Learned estimates of DFT results for real and hypothetical materials

Crystal; Method; Remark; p-type SBH [eV]
Pmmn TaNi3(100) on P41212 TeO2(101); ML-r2SCAN+rVV10 with HSE06 band edges; this method failed a lab check; 2.5